Estimates, from a fitted model

# ML-estimated total thermal conductivity [W/mK]
F₈Li₂ScY (I4₁/a, No. 88) is 4.5
aluminum oxyfluoride (Pmmn, No. 59) is 23
Ge₂Mn₃Te₂₁Zr₃ is 0.76
CuH₂S₂ is 3.5
TiCuTl is 5.2
GeTeTl is 2.0
Fe₂Se₄Sr is 2.1
Mg₃Si₂Te₆ is 1.9
Na₄O₅Se is 2.3
Ge₂Mn₃Te₆ is 1.6
Tl3In4Bi3Se12 is 0.47
AuHfSb is 8
GePbS₂ is 0.8
CoS₅Ta₂ is 3.9
CrI₆Tl is 0.47
Co₀.₁₅Rh₀.₈₅Se₁.₉₇ is 3.3
CrSnTe₃ is 1.2
Na₃NbNiO₅ is 2.5
Ba₄Se₁₀Zr₃ is 0.68
BiLaO₃ is 1.4
Cs6ZnS4 is 0.59
C₂CsF₈N is 1.0
Ni2In2Sb3 is 25
Ba₆Se₅Te is 2.9
Al₂P₆Si₃ is 9
CdSnP₀.₄₂As₁.₅₈ is 2.9
Ag₆As₂S₁₇Sn₃Zn₃ is 0.57
BaLu₀.₈Ce₁.₂Te₄ is 0.73
Ag₃DySe₃ is 0.44
half-Heusler PtSbTm is 3.0
Bi₂Cl₃I₆Na₃ is 0.32
B₃ErO₁₀Sr₄ is 1.6